glassy Si0.66Mg0.25Ta0.06La0.03O1.765 | an ML model of a learned potential | mass per unit volume 2.9 g/cc
amorphous Si45La37Ti18 oxide | an ML model of a learned potential | mass per unit volume 4.2 g/cc
glassy SiScYAlOxNy (Si:Sc:Y:Al = 36:32:23:9, O:N = 77:23) | an ML model of a learned potential | mass per unit volume 3.7 g/cc
glassy Al0.48Ta0.3Si0.22O1.91 | an ML model of a learned potential | mass per unit volume 4.3 g/cc
glassy Ga29Sb17Se26Te28 | an ML model of a learned potential | mass per unit volume 5.2 g/cc
glassy Si0.59Sr0.41O1.59 | an ML model of a learned potential | mass per unit volume 3.3 g/cc
amorphous Al33Si30Sc22Tb15 oxide | an ML model of a learned potential | mass per unit volume 3.5 g/cc
amorphous As29Se15Te56 | an ML model of a learned potential | mass per unit volume 5.3 g/cc
glassy Y0.48Ti0.35Si0.17O1.76 | an ML model of a learned potential | mass per unit volume 4.5 g/cc
glassy Ga4Si8Te88 | an ML model of a learned potential | mass per unit volume 5.4 g/cc
glassy Ta0.52Si0.25Sc0.23O2.145 | an ML model of a learned potential | mass per unit volume 5.3 g/cc
amorphous Si22Ge28As10Se40 | an ML model of a learned potential | mass per unit volume 4.0 g/cc
glassy Ge36Sb3Se21Si14Te26 | an ML model of a learned potential | mass per unit volume 4.6 g/cc
glassy Si0.48Mg0.31Ti0.21O1.69 | an ML model of a learned potential | mass per unit volume 2.8 g/cc
amorphous Te57Sr43 oxynitride with 20% N | an ML model of a learned potential | mass per unit volume 4.5 g/cc
glassy Ge33Se16Si29Te22 | an ML model of a learned potential | mass per unit volume 4.4 g/cc
glassy S54Sb26Si7Te13 | an ML model of a learned potential | mass per unit volume 3.8 g/cc
glassy Ge0.61Mg0.39O1.61 | an ML model of a learned potential | mass per unit volume 3.5 g/cc
glassy Si0.58La0.34Sc0.08O1.79 | an ML model of a learned potential | mass per unit volume 3.9 g/cc
amorphous Al57Si43 oxynitride with 32% N | an ML model of a learned potential | mass per unit volume 2.8 g/cc
glassy AlOxNy (O:N = 89:11) | an ML model of a learned potential | mass per unit volume 3.0 g/cc
amorphous Sb23As5Te72 | an ML model of a learned potential | mass per unit volume 6.0 g/cc
glassy SiAlOxNy (Si:Al = 93:7, O:N = 69:31) | an ML model of a learned potential | mass per unit volume 2.6 g/cc
glassy SiMgOxNy (Si:Mg = 53:47, O:N = 79:21) | an ML model of a learned potential | mass per unit volume 2.7 g/cc
amorphous Ge12Si19Te69 | an ML model of a learned potential | mass per unit volume 4.7 g/cc
glassy As14Ga16Se70 | an ML model of a learned potential | mass per unit volume 4.4 g/cc
amorphous As17Ga31Se46Te6 | an ML model of a learned potential | mass per unit volume 4.6 g/cc
glassy As36Si12Te52 | an ML model of a learned potential | mass per unit volume 4.9 g/cc
glassy As28Ge21Se51 | an ML model of a learned potential | mass per unit volume 4.2 g/cc
amorphous Si45Al15S20Te20 | an ML model of a learned potential | mass per unit volume 3.3 g/cc
glassy Si0.72La0.17Ti0.11O1.915 | an ML model of a learned potential | mass per unit volume 3.0 g/cc
glassy Si0.57Sc0.25Mg0.11La0.07O1.73 | an ML model of a learned potential | mass per unit volume 3.0 g/cc